formula; space group; theory; estimated E_gap [eV]
orthorhombic ordered In₀.₂₅Ga₀.₇₅N; Pmn2₁; ML-HSEsol; 2.40
K2La2ZrTe6; C2/m; ML-HSE06; 1.58